Estimated by a model fitted to DFT

## HfC(100) on RhSi(111)
ML-estimated r²SCAN+rVV10 results
W_sep: 3.2 J/m2

## TmIn₃(100) on CoPt(101)
ML-estimated r²SCAN+rVV10 results
W_sep: 3.1 J/m2